Estimates, from a fitted model

For each compound: ML-estimated melting point [K]; ML-estimated characteristic Debye temperature [kelvin]
CaGa2F8, 1076 370
AuCo, 1388 250
Ga<sub>2</sub>Rh, 1217 360
Zr<sub>5</sub>Mg<sub>3</sub>, 1375 310
Ca<sub>0.88</sub>Sr<sub>0.12</sub>F<sub>2</sub>, 1531 480
O<sub>7</sub>NbTb<sub>3</sub>, 2319 440
Mg<sub>2</sub>Nb, 1320 360
Gd<sub>3</sub>Re<sub>5</sub> (Ibam), 2171 230
Ce<sub>2</sub>VCl<sub>3</sub>O<sub>5</sub>, 1170 280
Cd(BrO<sub>3</sub>)<sub>2</sub>, 617 230
CaCo2, 1331 320
MnSi2, 1498 730
K<sub>3</sub>LaCl<sub>6</sub>, 939 190
MnSb7, 709 200
RbSiSeN, 949 200
Sm<sub>2</sub>Se<sub>4</sub>O<sub>11</sub>, 1023 280